Rough figures, taken from calculations and perturbed at random.

The entry for Br hopping between interstitial positions in rutile tin dioxide (q = -1) (remark: In r2SCAN a form with the displaced host atom further from the guest, or the host further rearranged, lies up to 0.5 eV below the lowest compact form) records the approximate r²SCAN 3D migration energy E_m (upper bound) as 0.47 eV.
Approximate r²SCAN predicts the highest saddle-point energy for solute jumps for Va_Sn-mediated Ti_Sn diffusion in rutile tin dioxide (q = -4) to be 2.1 eV.
System: the In₀.₂₅Ga₀.₇₅As/GaAs(001) heterojunction with an interfacial C_As defect (1.56·10¹⁴ at./cm²); functional: approximate r²SCAN; dopant energy at the interface relative to that in bulk In₀.₂₅Ga₀.₇₅As: 0.06 eV.
Within approximate r2SCAN+rVV10 with HSE06 band edges, the conduction band offset of the film with respect to the substrate for CdTe(111)B (F-43m) with a Be₂C(111) (Fm-3m) overlayer comes to about 1.17 eV.
In approximate r2SCAN with HSE06 band edges, the n-type SBH associated with VSn₂ in contact with 4H-SiC(0001) (remark: this method failed its lab check) is 0.98 eV.
